Machine-learning estimates, not calculations

estimated r2SCAN run on corundum Al₂O₃, diffusion of interstitial Fe, q=+1 finished: migration barrier = 2.57 eV
surrogate HSE06 run on cassiterite (SnO₂), Ga-Si pair (GaSn–SiSn) (remark: shallow levels aren't counted) finished: (0/1−) charge transition level above the VBM = 1.15 eV
estimated HSE06 run on cubic Sc₂O₃ (Ia3̄), complex of Ti incorporated on the Sc sublattice and an interstitial vanadium atom finished: binding energy of the complex (positive if bound) for neutral defects = 0.88 eV
estimated HSE06 run on zinc-blende SiGe (F-43m), As on Si's site next to S on Si's site, an ordered alloy finished: binding energy of the complex (positive if bound) for Fermi level at the conduction band minimum = 0.31 eV
ML-estimated r2SCAN run on AlN (P63mc), Bi migration by the interstitial mechanism, wurtzite, charge +1 finished: migration barrier = 1.35 eV
ML-estimated HSE06 run on InGaZnO₄ (P2/m), Be-N pair (Be_Zn–Nᵢ), ordered alloy (remark: shallow levels aren't counted) finished: (0/1−) charge transition level above the VBM = 2.39 eV
ML-predicted HSE06 run on wurtzite GaN, Cl-Cr pair (Cl_N–Crᵢ) (remark: shallow levels aren't counted) finished: (2+/0) charge transition level below the CBM = 0.29 eV
surrogate HSE06 run on diamond (C), Ga-Sc pair (GaC–ScC) finished: binding energy of the complex (positive if bound) for Ga_C• + Sc_C• → (Ga_C-Sc_C)•• = 4.37 eV